Predictions of a model fitted to DFT for real and hypothetical materials

[ML-r2SCAN+rVV10] Pb24Zr17.4O58.7 glass (remark: a learned potential made the glass): energy of formation = -2.44 eV/atom
[ML-r2SCAN+rVV10] P24.8Pb6.6O68.6 glass (remark: a learned potential made the glass): energy of formation = -2.15 eV/atom
[ML-DFT-r2SCAN] indium-silicon-nitrogen glass (72 at.% In, 11 at.% Si and 17 at.% N) (remark: a learned potential made the glass): energy of formation = 0.02 eV/atom
[ML-r2SCAN+rVV10] Hf26.2Ta6.1O67.7 glass (remark: a learned potential made the glass): energy of formation = -3.59 eV/atom
[ML-r2SCAN+rVV10] arsenic-tellurium-sulfur glass (22 at.% As, 33 at.% Te and 45 at.% S) (remark: a learned potential made the glass): energy of formation = 0.03 eV/atom
[ML-DFT-r2SCAN] amorphous Fe37Ni30B33 (remark: a learned potential made the glass): energy of formation = -0.07 eV/atom
[ML-r2SCAN+rVV10] boron-carbon glass (8 at.% B and 92 at.% C, ρ = 2.933 g/cm³) (remark: a learned potential made the glass): energy of formation = 0.57 eV/atom
[ML-r2SCAN+rVV10] Mg29Ga9.5Pb9O52.4 glass (remark: a learned potential made the glass): energy of formation = -2.39 eV/atom
[ML-DFT-r2SCAN] nickel-hafnium-silicon-phosphorus glass (43 at.% Ni, 9 at.% Hf, 11 at.% Si and 37 at.% P) (remark: a learned potential made the glass): energy of formation = -0.44 eV/atom
[ML-r2SCAN+rVV10] amorphous C71H17Si12 at 2.279 g/cm³ (remark: a learned potential made the glass): energy of formation = 0.40 eV/atom
[ML-r2SCAN+rVV10] La32.5Hf9.7O37N20.8 glass (remark: a learned potential made the glass): energy of formation = -2.88 eV/atom
[ML-r2SCAN+rVV10] silicon-tellurium-sulfur glass (10 at.% Si, 88 at.% Te and 2 at.% S) (remark: a learned potential made the glass): energy of formation = 0.07 eV/atom